Estimates, from a fitted model

# ML-estimated band gap [eV]; ML-estimated melting point [K]; ML-estimated room-temperature thermal conductivity [W/(m K)]; ML-estimated average atomic volume [Å³]; ML-estimated polycrystalline Young's modulus [GPa]
Sm2CuSnO5 is 2.4 1763 1.93 13.54 142
Cs2SnI3.85Cl2.15 is 1.8 717 0.422 39.8 13.0
La3WAuO6F6 is 3.2 1440 1.55 14.58 96
O12Rb4W3Zn is 4.7 1153 1.33 18.12 43.9
Cs2AgCl2I (Pnma) is 3.7 706 0.250 37.7 16.1
Sr3Sn2Te8Ag2 is 0.8 1079 0.498 32.1 37.8
Pb0.25Bi0.75Te0.55Se0.35S0.1 is 0.20 872 0.432 31.3 47.2
Cu1.92Bi0.08O is 2.2 1402 3.23 13.25 26.8
Ba0.9Cs0.1HfSe3 is 1.3 1701 0.70 28.6 63
Sr3ZnWSeO9 is 3.7 1485 1.18 13.37 111
Zn1.078Ni0.022La1.8Ge0.1O4 is 4.4 1899 2.14 15.08 124
Sm2Ti1.9Fe0.1O7 is 2.9 2025 2.01 12.01 236
Cd0.03Ni0.97O is 3.7 2098 18.7 9.20 221
KBiHf2S6 is 1.5 1433 0.96 25.0 53
PSbO2Cl6 (Immm) is 3.2 363 0.90 25.1 15.9
Ba3LaSb3O12 is 3.8 1857 1.70 15.12 146